Machine-learning estimates for possibly hypothetical materials

formula & symmetry & theory & absorptive part of the interband relative permittivity at 0.5 eV \\
\hline
Ca3YGa12 & P4/mmm & ML-DFT-r2SCAN & 79 \\
ScZrAu & P-1 & ML-DFT-r2SCAN & 72 \\
ScGaAl2 & Cmcm & ML-DFT-r2SCAN & 43 \\
Eu$_2$Na$_2$O$_{13}$P$_3$Ti$_{21}$ & C2, No. 5 & ML-DFT-r2SCAN & 41 \\
BaSiV & Cmce, No. 64 & ML-DFT-r2SCAN & 22 \\
Al$_4$Au$_4$Pd$_5$Re$_5$ & P-3m1, No. 164 & ML-DFT-r2SCAN & 69 \\
Rh$_5$Y & P6/mmm, No. 191 & ML-DFT-r2SCAN & 126 \\
BIr$_6$Mg$_2$ & P4/mmm, No. 123 & ML-DFT-r2SCAN & 97 \\
Ti4Sn2GaN & P-3m1 & ML-DFT-r2SCAN & 51 \\
Ag$_4$Ga$_5$Mg$_2$ & Immm, No. 71 & ML-DFT-r2SCAN & 121 \\
Nb4ZnC2 & Cmcm & ML-DFT-r2SCAN & 61 \\
IrSb$_5$Ti$_6$ & Immm, No. 71 & ML-DFT-r2SCAN & 56 \\
Sr2VWO5 & P-4m2 & ML-r2SCAN+U & 2.5 \\
Ag$_3$Ca$_2$La & Cmmm, No. 65 & ML-DFT-r2SCAN & 81 \\
CoMg$_2$NZn & P4/mmm, No. 123 & ML-DFT-r2SCAN & 46 \\
FeIn$_3$La$_2$ & P6$_3$/mmc, No. 194 & ML-DFT-r2SCAN & 53 \\
AgAl$_8$Ga$_{16}$In$_2$Zn$_6$ & R-3, No. 148 & ML-DFT-r2SCAN & 226 \\
AlHg$_6$Tb$_2$ & P-4m2, No. 115 & ML-DFT-r2SCAN & 84 \\
Hf$_4$InIr$_8$La$_2$Mg$_3$ & C2/m, No. 12 & ML-DFT-r2SCAN & 57 \\
Al$_6$Fe$_9$La$_3$Mo$_2$W$_4$ & R3m, No. 160 & ML-DFT-r2SCAN & 64 \\
FeTiY & P4/nmm, No. 129 & ML-DFT-r2SCAN & 45 \\
AsGeNi$_5$ & P4/mmm, No. 123 & ML-DFT-r2SCAN & 47 \\
As$_3$Fe$_{16}$Pd$_4$Si$_9$Sm$_8$ & Pm, No. 6 & ML-DFT-r2SCAN & 51 \\
AgAu$_2$MgYZr & Amm2, No. 38 & ML-DFT-r2SCAN & 69 \\